# ML estimates for materials that may not exist

- Cu2 K1 Mg2 O12 V3 (C2/c): ML-HSE06 hybrid DFT predicted E<sub>gap</sub> 3.6 eV
- C5 In2 Mg2 N10 (R-3c): ML-HSE06 hybrid DFT predicted E<sub>gap</sub> 3.9 eV
- Er4 O7 S3 Si2 (P2<sub>1</sub>2<sub>1</sub>2<sub>1</sub>): ML-HSE06 hybrid DFT (remark: 4f levels left out) predicted E<sub>gap</sub> 4.1 eV
- Cd3 Cl8 Cu2 (C2/m): ML-HSE06 hybrid DFT predicted E<sub>gap</sub> 3.0 eV
- Cl1 Gd4 O7 P1 (P2<sub>1</sub>/c): ML-HSE06 hybrid DFT predicted E<sub>gap</sub> 4.6 eV
- Ca2Cd3Sb3Cl3O10 (Cmcm): ML-DD-r2SCANH with spin-orbit coupling predicted E<sub>gap</sub> 4.1 eV
- Cu19 Ni1 O24 Ta4 (P-1): ML-GW (G0W0 from r2SCAN) predicted E<sub>gap</sub> 0.7 eV
- Gd4 S4 Se3 (C2/m): ML-HSE06 hybrid DFT predicted E<sub>gap</sub> 2.7 eV